# Properties predicted by machine learning

formula	symmetry	theory	imaginary part of the dielectric constant due to interband transitions at 0.5 eV
Ga5 In1 P1	#123	ML-r²SCAN	142
Ag4 Al1	#87	ML-r²SCAN	48
Ir1 Rh8	#139	ML-r²SCAN	134
Ag6 Ba1 Ca5	#71	ML-r²SCAN	41
Si1 Th1 Zn1	#62	ML-r²SCAN	45
Mg3Ag4Al	I4/mmm	ML-r²SCAN	43
In4 Mg1 Pt5	#62	ML-r²SCAN	72
Ga1 Pd3 Sc4	#166	ML-r²SCAN	80